Within ML-r2SCAN with HSE06 band edges, a Cr/AlN(0001) stack (remark: this method failed a lab check) is found to have a Φ_Bn of 2.93 eV.
Within ML-r2SCAN with HSE06 band edges, a HfGa2/Si(001) stack, with Hf segregation (remark: this method failed a lab check) is found to have a Φ_Bn of 0.27 eV.